# Neural-network predictions for real and hypothetical materials (not simulated directly)

Task: estimate the ML-hybrid DFT (HSE06) result for triclinic VMg3Zn4Sn8Ni16 (P1).
Answer: predicted band gap 0.00 eV

Q: What does ML-r2SCAN+rVV10 give for Hf0.62Si0.38OxNy glass (N/(N+O) = 0.45) (remark: a learned potential made the glass)?
A: The Young's modulus (Y) is 152 GPa.

Q: What does ML-DFT (r2SCAN) give for monoclinic Ac2Hf4Al3N3 (C2/c)?
A: The predicted band gap is 0.00 eV.

Q: What does ML-DFT (r2SCAN) give for amorphous SiO2/HfO2 with an oxide layer of 75% Eu and 25% Yb (remark: a learned potential made the glass; this method failed a lab check; the HfO2 is largely crystalline)?
A: The ΔVT is -0.372 V.

Q: What does ML-r2SCAN+rVV10 give for orthorhombic HfGaB2 (Amm2)?
A: The ΔHf is -0.60 eV atom⁻¹.

Task: estimate the ML-r2SCAN+rVV10 with HSE06 band edges result for a GaSe (0001) [P63/mmc]/3R-CuCrO2 (1-102) heterostructure, lattice match 2.
Answer: valence band offset ΔEv (positive if lower in CuCrO2) 0.08 eV

Task: estimate the ML-DFT (r2SCAN) result for the (100) surface of CdFe2(SeO4)4 (P-1).
Answer: ΔE_ads(H2O) at the r²SCAN level -0.98 eV

Q: What does an ML model of a dielectric-dependent hybrid + spin-orbit coupling give for BaTiO3/LaAl0.25Sc0.75O3 on KTaO3(001) (remark: this method failed a lab check)?
A: The conduction band offset ΔEc (positive if lower in BaTiO3) is 2.90 eV.

Q: What does ML-r2SCAN+rVV10 give for Pd (001) on a LiGaO2 (010) (β-NaFeO2 type) substrate (remark: this method failed a lab check)?
A: The separation work is 1.47 J/m^2.

Task: estimate the ML-DFT (r2SCAN) result for a film of Ni3Zr on a-HfO2 (remark: a learned potential made the glass; this method failed a lab check).
Answer: effective work function (EWF) 3.91 eV

Q: What does ML-r2SCAN+rVV10 with HSE06 band edges give for P21/m HfSe3(001) on F-43m InSb(110), fit 2?
A: The valence band offset ΔEv (positive if lower in InSb) is -0.66 eV.

Q: What does ML-DFT (r2SCAN) give for trigonal Rb2CoCuH6 (P-3m1)?
A: The hole effective mass is 5.5 m_0.

Q: What does ML-r2SCAN with HSE06 band edges give for Ti at the Hf position in rhombohedral Tl4HfTe4 (R-3) (in the growth that favours it most) (remark: further charges may be stable)?
A: The energy of defect formation with the Fermi level at the gap centre is -0.02 eV.

Q: What does ML-r2SCAN+rVV10 give for Zr0.85Sr0.15O1.85 glass (remark: a learned potential made the glass)?
A: The Young's modulus (Y) is 121 GPa.

Q: What does ML-HSE06 + spin-orbit coupling give for In0.375Al0.625P0.9375Sb0.0625/MgSe on InP(001) (remark: this method failed a lab check)?
A: The valence band offset ΔEv (positive if lower in MgSe) is 1.53 eV.

Task: estimate the ML-DFT (r2SCAN) result for a film of Ta3Mn on a-SiO2 (remark: a learned potential made the glass; this method failed a lab check).
Answer: effective work function (EWF) 4.05 eV

Task: estimate the ML-DFT (r2SCAN) result for the (105) surface of Mg4Fe2Ga3 (I4/mmm).
Answer: work function 3.81 eV

Q: What does ML-r2SCAN+U give for orthorhombic MgNiGeSe4 (Pnma) (remark: without LO-TO splitting)?
A: The highest optical phonon frequency at Γ is 315 cm-1.

Q: What does ML-r2SCAN, from the Fermi surface give for orthorhombic NaCaIn2Se4 (Imma)?
A: The average Drude plasma frequency is 2.64 eV.

Q: What does ML-DFT (r2SCAN) give for monoclinic Sr2InRuO6 (C2/m)?
A: The predicted band gap is 1.21 eV.

Q: What does ML-HSE06 + spin-orbit coupling give for the In0.3125Al0.0625Ga0.625P/Al0.75Ga0.25As0.5625P0.4375 heterojunction, pseudomorphic on InAs0.375P0.625(001) (remark: this method failed a lab check)?
A: The conduction band offset ΔEc (positive if lower in In0.3125Al0.0625Ga0.625P) is -0.02 eV.

Q: What does ML-DFT-PBEsol give for cubic TiAl7Ga7Fe (Im-3m)?
A: The G is 38.7 GPa.

Task: estimate the ML-r2SCAN+D3 result for Sb13Te87 glass (remark: a learned potential made the glass).
Answer: formation energy E_f 0.08 eV atom⁻¹

Q: What does ML-r2SCAN+rVV10 give for In0.39Zn0.33Ge0.28O1.475 glass (remark: a learned potential made the glass)?
A: The Young's modulus (Y) is 93 GPa.